Estimated by a model fitted to DFT

film of NiAl(110) on tugarinovite-structured WO2(111)
functional: ML-estimated r2SCAN+rVV10
remark: this method has passed no lab check, and failed one on pairs that react
work of separation: 2 J/m²

Pnma Co2Si(100) covered by Pm-3n Cr3Si(100)
functional: ML-estimated r2SCAN+rVV10
work of separation: 5.1 J/m²

Imm2 Cu2GeTe3(010) covered by Pm-3m SrTl(100)
functional: ML-estimated r2SCAN+rVV10
work of separation: 1.5 J/m²

Pnma LaScO3(100) on Fd-3m Si(100)
functional: ML-estimated r2SCAN+rVV10
work of separation: 1.6 J/m²

I4/mcm CoSn2(110) covered by Cmcm ScSi(010)
functional: ML-estimated r2SCAN+rVV10
work of separation: 1.9 J/m²

Pm-3m LaMg(100) covered by Pm-3m PrCd(100)
functional: ML-estimated r2SCAN+rVV10
work of separation: 2 J/m²

Fm-3m RbH(100) on I4/mmm Ba3In2O6(001)
functional: ML-estimated r2SCAN+rVV10
work of separation: 0.7 J/m²

Fm-3m LiH(100) on R-3m Ba3Nb2O8(01-12)
functional: ML-estimated r2SCAN+rVV10
work of separation: 0.4 J/m²

R3m Sb2TeSe2(0001) covered by P42/mnm Bi2MgO6(100)
functional: ML-estimated r2SCAN+rVV10
work of separation: 0.8 J/m²

Pm-3m TmAu(110) on Fm-3m Co2FeAl(111)
functional: ML-estimated r2SCAN+rVV10
work of separation: 3.5 J/m²

Cmcm YGe(001) on Cmc21 Sr2Nb2O7(010)
functional: ML-estimated r2SCAN+rVV10
remark: this method failed a lab check: work of separation
work of separation: 1.2 J/m²

film of Ba(110) on delafossite-structured PdCoO2(01−12)
functional: ML-estimated r2SCAN+rVV10
remark: this method has passed no lab check, and failed one on pairs that react
work of separation: 2.2 J/m²

I-42m Cu2ZnGeS4(001) covered by P4/mmm CoPt(001)
functional: ML-estimated r2SCAN+rVV10
remark: this method failed a lab check: work of separation
work of separation: 2.4 J/m²

Pm-3m MgPd(100) on P-43m Cu3NbS4(100)
functional: ML-estimated r2SCAN+rVV10
remark: this method failed a lab check: work of separation
work of separation: 1.3 J/m²

Pnnm RuP2(101) covered by Fm-3m Li2S(110)
functional: ML-estimated r2SCAN+rVV10
work of separation: 0.9 J/m²

film of Ir(001) on ilmenite-structured ZnTiO3(10−14)
functional: ML-estimated r2SCAN+rVV10
remark: this method failed a lab check: a work of adhesion's change between two substrates
work of separation: 1.5 J/m²

P-3m1 BaMg2Bi2(0001) covered by R-3c Al2O3(0001)
functional: ML-estimated r2SCAN+rVV10
work of separation: 1.9 J/m²

Fm-3m MgO(100) covered by Cmcm Pd3Te2(010)
functional: ML-estimated r2SCAN+rVV10
remark: this method failed a lab check: work of separation
work of separation: 0.7 J/m²

P-3m1 ZrS2(0001) covered by Cmcm SrSn(111)
functional: ML-estimated r2SCAN+rVV10
remark: this method failed a lab check: work of separation
work of separation: 1 J/m²

P-3m1 CaMg2N2(0001) covered by Pm-3m LaB6(111)
functional: ML-estimated r2SCAN+rVV10
remark: this method failed a lab check: work of separation
work of separation: 1.2 J/m²

I4/mcm Hf2Si(101) covered by Pnma PdSi(101)
functional: ML-estimated r2SCAN+rVV10
work of separation: 3.2 J/m²

P213 CoSi(100) covered by Fd-3m LaMg2(111)
functional: ML-estimated r2SCAN+rVV10
work of separation: 2.9 J/m²

Cmcm YSi(111) covered by I4/mcm Ta2B(101)
functional: ML-estimated r2SCAN+rVV10
work of separation: 3.2 J/m²

Pm-3m ScPt(110) covered by P42/mnm RuO2(101)
functional: ML-estimated r2SCAN+rVV10
work of separation: 3.5 J/m²

Fm-3m Cu(111) covered by Imm2 Cu2SnTe3(101)
functional: ML-estimated r2SCAN+rVV10
work of separation: 1.5 J/m²

P63/mmc Ho(0001) on P4/nmm PaAs2(001)
functional: ML-estimated r2SCAN+rVV10
work of separation: 2.6 J/m²

Fm-3m Rb2PtCl6(111) on P4/nmm LaOF(101)
functional: ML-estimated r2SCAN+rVV10
work of separation: 0.5 J/m²

Fd-3m YIr2(100) on I-4 ZnAl2Te4(100)
functional: ML-estimated r2SCAN+rVV10
remark: this method failed a lab check: work of separation
work of separation: 2.3 J/m²

R-3c TeO3(0001) covered by Im-3m Nb(111)
functional: ML-estimated r2SCAN+rVV10
remark: this method failed a lab check: work of separation
work of separation: 8.5 J/m²

Cmcm ZrSi2(021) on C2/c Bi2Se3O10(100)
functional: ML-estimated r2SCAN+rVV10
remark: this method failed a lab check: work of separation
work of separation: 1.4 J/m²

Cmcm V2B3(111) covered by R-3m Sb(0001)
functional: ML-estimated r2SCAN+rVV10
work of separation: 1.1 J/m²

I4/mmm Pt2Si(112) on Pnma GeSe(100)
functional: ML-estimated r2SCAN+rVV10
remark: this method failed a lab check: work of separation
work of separation: 0.9 J/m²